These calculated values have been blurred a little, so none is exact

approximate HSE06 gives substitutional titanium on the zirconium sublattice in monoclinic ZrO2 an energy of the 0/-1 transition above the valence band top of 3.94 eV.